Formula	Symmetry	Case	Theory	Ionization energy [eV]
ThPI	No. 166	(01-12) facet	ML-r2SCAN+rVV10	5.32
Be2Te7Cl6	Pnnm	(101) surface	ML-r2SCAN+rVV10	5.98
RbPbO2(SeO4)·H2O	No. 14	(100) facet	ML-r2SCAN meta-GGA	7.09
MoRa3O6	No. 14	(11-3) facet	ML-r2SCAN meta-GGA	4.44
indium sesquitelluride	No. 178	(0001) facet	ML-r2SCAN+rVV10	5.44
PuLa3Tl4S8	No. 166	(11-20) facet	ML-r2SCAN+rVV10	4.39
LaGe2PtI5	No. 167	(11-20) facet	ML-r2SCAN+rVV10	5.61
AlBaIO6	No. 149	(0001) facet	ML-r2SCAN meta-GGA	4.05
elpasolite FeKCs2F6	-	(210) facet	ML-r2SCAN+U	5.72
Be4KP3	No. 166	(10-14) facet	ML-r2SCAN+rVV10	3.75
WNa3N3	No. 12	(001) facet	ML-r2SCAN meta-GGA	3.47
ThBa2Po4	No. 55	(111) facet	ML-r2SCAN+rVV10	4.37
ZrP2OF4	No. 14	(100) facet	ML-r2SCAN meta-GGA	5.81
HfScO3	R3c	(0001) surface	ML-r2SCAN meta-GGA	3.95
GaY4N5	No. 29	(010) facet	ML-r2SCAN+rVV10	3.51
MgHg2Te3	Pc	(010) surface	ML-r2SCAN meta-GGA	5.52